A fitted model's guesses for possibly hypothetical materials (not simulated directly):

Calculations on Tl2WSnS4 in I-42m with ML-r2SCAN meta-GGA yield a mh* (∥ c) of 1.43 m₀.